Learned estimates of DFT results for materials that may not exist (not simulated directly)

Compound & Symmetry & Functional & Lattice vibrational free energy at 200 K [meV per atom] \\
\hline
HfNbSi & Pnma & ML-r2SCAN & 23 \\
Ag6Ca2SrRa3P6 & C2/m & ML-r2SCAN & -7 \\
AgAlO2 & P63/mmc & ML-r2SCAN & 63 \\
Bi2YO4Cl & P4/mmm & ML-r2SCAN & 31 \\
InRb3O3 & Pccn & ML-r2SCAN & 8 \\
BeSiAsN & I212121 & ML-r2SCAN & 77 \\
Mn3Y7B4 & Pnma & ML-r2SCAN & 23 \\
MnCuF6 & R-3 & ML-r2SCAN+U & 45 \\